Formula & Theory & Remark & Rigid work of separation [J m-2] \\
\hline
Tl3Ru gate on amorphous ZrO2 & ML-DFT (r2SCAN) & a learned potential made the glass & 0.31 \\
FeIr gate on amorphous SiO2 & ML-DFT (r2SCAN) & a learned potential made the glass & 0.89 \\
CoPt gate on amorphous HfO2 & ML-DFT (r2SCAN) & a learned potential made the glass & 1.79 \\
Lu3Ga gate on amorphous ZrO2 & ML-DFT (r2SCAN) & a learned potential made the glass & 4.58 \\
crystalline V3Zr gate on amorphous Al2O3 & ML-DFT (r2SCAN) & a learned potential made the glass & 3.89 \\
crystalline ZrC gate on amorphous ZrO2, interfacial oxygen 2 nm⁻² & ML-DFT (r2SCAN) & a learned potential made the glass & 4.15 \\
crystalline TiMgN2 gate on amorphous HfSiO4 & ML-DFT (r2SCAN) & a learned potential made the glass & 1.50 \\
BiPb gate on amorphous HfSiO4 & ML-DFT (r2SCAN) & a learned potential made the glass & 0.15 \\
crystalline Ti3Hf gate on amorphous Al2O3, interfacial oxygen 4.5 nm⁻² & ML-DFT (r2SCAN) & a learned potential made the glass & 2.99 \\
V3Ga gate on amorphous HfSiO4 & ML-DFT (r2SCAN) & a learned potential made the glass & 1.16 \\
Ta3Pt on amorphous ZrO2 & ML-DFT (r2SCAN) & a learned potential made the glass & 3.63 \\